{"formula": "Rb7Na6Cu5P6", "sg": "R-3m, #166", "xc": "ML-r2SCAN+rVV10", "predicted VBM–CBM gap [eV]": 1.14}
{"formula": "Na3Ho(PO4)2(001) surface", "sg": "P2_1/m, #11", "case": "from the bulk band edges", "xc": "ML-DFT-HSE06", "remark": "4f levels left out", "ionisation energy [eV]": 6.56}
{"formula": "Na2Se(110) (Fm-3m)/BaTe2(112) (I4/mcm)", "xc": "ML-r2SCAN+rVV10 with HSE06 band edges", "valence-band offset (Na2Se minus BaTe2) [eV]": -1.65}
{"formula": "Li6Zn5Si9Mo8N28", "sg": "P6_3/mmc, #194", "xc": "ML-r2SCAN+rVV10, quasi-harmonic to first order", "average linear CTE at 300 K (r2SCAN) [ppm/K]": 5.6}
{"formula": "Al0.5Ga0.5P0.8125Sb0.1875/AlxGa1−xAs (x = 0.625) (substrate: InP(001))", "xc": "ML-HSE06+SOC", "remark": "this method failed a lab check", "valence-band offset (Al0.5Ga0.5P0.8125Sb0.1875 minus Al0.625Ga0.375As) [eV]": 0.12}
{"formula": "double-layer FeAsS4", "xc": "ML-r2SCAN+rVV10", "remark": "this method failed a lab check", "interlayer separation energy [J/m²]": 0.254}
{"formula": "SbTe3O8", "sg": "Ia-3, #206", "case": "V(Te)⁰, Te-rich conditions", "xc": "ML-DFT-r2SCAN", "defect formation enthalpy ΔH_f [eV]": 1.02}
{"formula": "TiGeO4", "sg": "Cmmm", "case": "Sb on Ge's site", "xc": "ML-r2SCAN with HSE06 band edges", "remark": "further charges may be stable", "(+/0) donor level above the valence band [eV]": 2.85}
{"formula": "BAs(110) (F-43m) covered by Ti2AlC(0001) (P6_3/mmc)", "xc": "ML-r2SCAN+rVV10 with HSE06 band edges", "remark": "this method failed a lab check", "E_c − E_F at the interface [eV]": 1.17}
{"formula": "La2Co2Al", "sg": "C2/c, #15", "xc": "ML-DFT-r2SCAN", "bulk modulus B [GPa]": 62}
{"formula": "amorphous Si0.76Al0.21La0.03O1.46N0.28", "xc": "an ML model of a learned potential", "mass density ρ_m [g/cc]": 2.62}
{"formula": "Ta2AlC/Si(001) Schottky contact, with Pt segregation", "xc": "ML-r2SCAN with HSE06 band edges", "remark": "this method failed a lab check", "E_c − E_F at the interface [eV]": 0.45}
{"formula": "Si1−xGex (x = 0.8125)/Si1−xGex (x = 0.0625) (substrate: Si0.75Ge0.25(001))", "xc": "ML-HSE06+SOC", "remark": "this method failed a lab check", "conduction-band offset (Si0.9375Ge0.0625 minus Si0.1875Ge0.8125) [eV]": -0.41}
{"formula": "InPbVCl6", "sg": "P312, #149", "xc": "ML-r2SCAN+U+rVV10", "formation energy [eV atom⁻¹]": -1.30}
{"formula": "Zr4PtGa(100) surface", "sg": "P4/mcc, #124", "xc": "ML-DFT-r2SCAN", "E_vac − E_F [eV]": 3.80}
{"formula": "Tl2CrTe3O12", "sg": "R-3m, #166", "xc": "ML-DFT-r2SCAN", "formation energy [eV atom⁻¹]": -1.20}